Approximate values from a learned model (not calculations)

Crystal; Space group; System; Functional; Remark; Result
Mg2GaPN4; Pc; (010) surface; ML-r2SCAN; -; specific surface energy 1.67 J/m2
amorphous 69.3SiO2-24.8La2O3-5.9B2O3 (mol%); -; -; ML-r2SCAN+rVV10; a learned potential made the glass; modulus of elasticity 70 GPa